| compound | space group | case | method | heat of solution from its element [eV] |
|---|---|---|---|---|
| rhombohedral phosphorus | R-3m | dilute Cr solute | ML-r2SCAN+rVV10 | 0.0 |